Crystal	Symmetry	Method	Cohesive energy of the solid [eV/atom]
Rb2Ga3Tl	Pmma	ML-r2SCAN meta-GGA	2.18
YSc3O6	R3	ML-r2SCAN meta-GGA	7.16
SrTl4S7	Pmmn	ML-r²SCAN+rVV10	3.29
MoTi2Ga2	P4/mbm	ML-r2SCAN meta-GGA	4.55